Estimates for ideal, clean interfaces

When cubic Cu3NbSe4 (110)/cubic NaBr (110) is calculated with estimated r2SCAN+rVV10, the work of separation is 0.54 J/m².
We ran estimated r2SCAN+rVV10 on tetragonal PdHg (101)/cubic ScAl3 (111) and found that its work of separation is 2.81 J/m².
When cubic LaSn3 (110)/monoclinic Nb2Se (100) is calculated with estimated r2SCAN+rVV10, the work of separation is 1.46 J/m².
We ran estimated r2SCAN+rVV10 on rhombohedral Y2C (10-14)/orthorhombic Ca2Ga2O5 (110) (remark: this method failed a lab check: work of separation) and found that its work of separation is 2.04 J/m².